formula & space group & functional & remark & estimated band gap [eV] \\
\hline
La4Te7Ir4Au4Se & C2 & ML-r²SCAN & - & 0.24 \\
NdRbO2 & R-3m & ML-r²SCAN & 4f levels left out & 3.90 \\
IrNiCa2O6 & P2_1/c & ML-r²SCAN & - & 0.59 \\
Fe3Ti2As2 & P1 & ML-r²SCAN & - & 0.22 \\